Surrogate-model predictions for possibly hypothetical materials:

compound; space group; method; predicted E_g [eV]
Ga3Ag11Pd5Au7; No. 62; ML-DFT (r2SCAN); 0.0
YMn3Ga2Sn2C2; No. 174; ML-DFT (r2SCAN); 0.0